Estimated by a model fitted to DFT

- monoclinic Ga2O3, interstitial O atom paired with S substituting for O at nearest-neighbour distance: ML-HSE06 reaction energy gain for S_O(+2) + O_i(0) → S_O–O_i(+2) 2.15 eV
- wurtzite GaN, Ni_Ga-Ga_i complex: surrogate HSE06 Fermi-level-dependent binding energy at the valence band's top 1.64 eV
- wurtzite AlN, P on Al's site next to a vacancy of N: ML-HSE06 reaction energy gain for P_Al(0) + v_N(0) → P_Al–v_N(0) 2.38 eV
- m-HfO2, nearest-neighbour pair of the C-on-O substitution and Fe substituting for Hf: surrogate HSE06 (remark: shallow levels aren't counted) transition level above valence band (0/-1) 3.73 eV
- zinc-blende InP [F-43m], C_P-F_i pair: surrogate HSE06 (remark: shallow levels aren't counted) transition level above valence band (0/-2) 0.99 eV
- Al2O3 [C2/m], interstitial I, q = -1, θ-phase: ML-predicted r2SCAN rate-limiting migration barrier 1.17 eV
- baddeleyite (ZrO2), Si on the Zr sublattice with a single Al atom replacing Zr as its nearest neighbour: ML-predicted HSE06 binding energy when E_F lies at mid-gap 0.68 eV
- c-Si, F on Si's site next to N on Si's site: ML-HSE06 binding energy when E_F lies at the conduction band's bottom 2.65 eV
- zinc-blende GaAs, scandium on the gallium site paired with a chromium interstitial: ML-predicted HSE06 binding energy (attraction positive) for Sc_Ga(0) + Cr_i(+2) → Sc_Ga–Cr_i(+2) 0.24 eV
- bixbyite In2O3, complex of F at an O site and a Mn atom occupying an In site: ML-HSE06 (remark: shallow levels aren't counted) thermodynamic charge transition level (+2/+1) from the valence band 0.96 eV
- molybdenite (MoS2) [P63/mmc], La on Mo's site next to Mg on Mo's site: ML-estimated HSE06 reaction energy gain for La_Mo(+1) + Mg_Mo(0) → La_Mo–Mg_Mo(+1) 1.51 eV
- SiC, vacancy-mediated In_Si (V_Si partner) in charge state +1, 4H: estimated r2SCAN migration enthalpy 6.29 eV
- diamond, nearest-neighbour configuration of one N atom in place of a host C atom and a single Si atom replacing C: estimated HSE06 binding energy (positive if they attract) (Fermi level at the conduction band's bottom) 1.3 eV